{"compound": "LuMgSnAuS4", "space_group": "P2/m", "method": "ML-HSEsol", "remark": "without LO-TO splitting", "highest zone-center phonon frequency [cm⁻¹]": 360}
{"compound": "AlTlV2CuH2O10", "space_group": "P-1", "method": "ML-r²SCAN+U", "remark": "without LO-TO splitting", "highest zone-center phonon frequency [cm⁻¹]": 3457}
{"compound": "BaInAlTe4", "space_group": "R32", "method": "ML-r²SCAN+rVV10", "remark": "without LO-TO splitting", "highest zone-center phonon frequency [cm⁻¹]": 327}
{"compound": "ZnCoPtRhO6", "space_group": "Cmmm", "method": "ML-DFT-r2SCAN", "remark": "without LO-TO splitting", "highest zone-center phonon frequency [cm⁻¹]": 697}
{"compound": "AlNbO4 (aluminium niobate)", "space_group": "I41md", "method": "ML-DFT-r2SCAN", "remark": "without LO-TO splitting", "highest zone-center phonon frequency [cm⁻¹]": 867}
{"compound": "Ag2Bi2O7", "space_group": "Im-3m", "method": "ML-DFT-r2SCAN", "remark": "without LO-TO splitting", "highest zone-center phonon frequency [cm⁻¹]": 569}
{"compound": "RbCuH2F8", "space_group": "C2/m", "method": "ML-DFT-r2SCAN", "remark": "without LO-TO splitting", "highest zone-center phonon frequency [cm⁻¹]": 2672}
{"compound": "Cu3ZrO4", "space_group": "P21/c", "method": "ML-DFT-r2SCAN", "remark": "without LO-TO splitting", "highest zone-center phonon frequency [cm⁻¹]": 719}
{"compound": "C26H22Cl2IrN6", "space_group": "P-1", "method": "ML-r²SCAN+rVV10", "remark": "without LO-TO splitting", "highest zone-center phonon frequency [cm⁻¹]": 3279}
{"compound": "Zr5Cr2Ni21B9", "space_group": "Imma", "method": "ML-DFT-r2SCAN", "remark": "without LO-TO splitting", "highest zone-center phonon frequency [cm⁻¹]": 672}
{"compound": "MgCd2NpO6", "space_group": "P21/c", "method": "ML-r²SCAN+U", "remark": "without LO-TO splitting", "highest zone-center phonon frequency [cm⁻¹]": 718}
{"compound": "BiRu4Se4S3", "space_group": "Pnma", "method": "ML-DFT-r2SCAN", "remark": "without LO-TO splitting", "highest zone-center phonon frequency [cm⁻¹]": 379}
{"compound": "Mg2SnSiP4", "space_group": "I-4", "method": "ML-DFT-r2SCAN", "remark": "without LO-TO splitting", "highest zone-center phonon frequency [cm⁻¹]": 448}
{"compound": "RbPO2N2H4", "space_group": "P21", "method": "ML-DFT-r2SCAN", "remark": "without LO-TO splitting", "highest zone-center phonon frequency [cm⁻¹]": 3606}
{"compound": "Bi3SbO7", "space_group": "C2221", "method": "ML-DFT-r2SCAN", "remark": "without LO-TO splitting", "highest zone-center phonon frequency [cm⁻¹]": 753}
{"compound": "KLiPbS2", "space_group": "C2/m", "method": "ML-r²SCAN+rVV10", "remark": "without LO-TO splitting", "highest zone-center phonon frequency [cm⁻¹]": 379}
{"compound": "VGaNi2Se2S6", "space_group": "Cmcm", "method": "ML-r²SCAN+rVV10", "remark": "without LO-TO splitting", "highest zone-center phonon frequency [cm⁻¹]": 454}
{"compound": "La2Ga2Si3", "space_group": "C2/m", "method": "ML-DFT-r2SCAN", "remark": "without LO-TO splitting", "highest zone-center phonon frequency [cm⁻¹]": 366}
{"compound": "C16H11BrI2Te", "space_group": "Pmm2", "method": "ML-r²SCAN+rVV10", "remark": "without LO-TO splitting", "highest zone-center phonon frequency [cm⁻¹]": 3140}
{"compound": "RbNa3WO5", "space_group": "C2/m", "method": "ML-DFT-r2SCAN", "remark": "without LO-TO splitting", "highest zone-center phonon frequency [cm⁻¹]": 855}
{"compound": "Cr4Zn5", "space_group": "I4/mmm", "method": "ML-DFT-r2SCAN", "remark": "without LO-TO splitting", "highest zone-center phonon frequency [cm⁻¹]": 260}
{"compound": "LiMn4(PO4)3", "space_group": "Pnma", "method": "ML-r²SCAN+U", "remark": "without LO-TO splitting", "highest zone-center phonon frequency [cm⁻¹]": 1162}
{"compound": "Li2YCu4O8", "space_group": "Cmmm", "method": "ML-DFT-r2SCAN", "remark": "without LO-TO splitting", "highest zone-center phonon frequency [cm⁻¹]": 669}
{"compound": "Sr3Ga2Bi2Te3O14", "space_group": "I-4", "method": "ML-DFT-r2SCAN", "remark": "without LO-TO splitting", "highest zone-center phonon frequency [cm⁻¹]": 759}
{"compound": "Ba3CaCo2H12O12", "space_group": "P21/c", "method": "ML-r²SCAN+U", "remark": "without LO-TO splitting", "highest zone-center phonon frequency [cm⁻¹]": 3763}
{"compound": "Ga6ThTe8", "space_group": "P-3m1", "method": "ML-DFT-r2SCAN", "remark": "without LO-TO splitting", "highest zone-center phonon frequency [cm⁻¹]": 259}
{"compound": "Ag2CuSbSe5", "space_group": "Pnma", "method": "ML-r²SCAN+rVV10", "remark": "without LO-TO splitting", "highest zone-center phonon frequency [cm⁻¹]": 240}
{"compound": "Cu2CdGeO4", "space_group": "C2/c", "method": "ML-r²SCANh", "remark": "without LO-TO splitting", "highest zone-center phonon frequency [cm⁻¹]": 780}
{"compound": "Zr(TeO3)2", "space_group": "Pba2", "method": "ML-DFT-r2SCAN", "remark": "without LO-TO splitting", "highest zone-center phonon frequency [cm⁻¹]": 852}
{"compound": "BaAl3Ge2", "space_group": "C2/m", "method": "ML-DFT-r2SCAN", "remark": "without LO-TO splitting", "highest zone-center phonon frequency [cm⁻¹]": 353}
{"compound": "NiCrO4", "space_group": "P2/c", "method": "ML-r²SCAN+U", "remark": "without LO-TO splitting", "highest zone-center phonon frequency [cm⁻¹]": 810}
{"compound": "NbSF", "space_group": "R3m", "method": "ML-r²SCAN+rVV10", "remark": "without LO-TO splitting", "highest zone-center phonon frequency [cm⁻¹]": 488}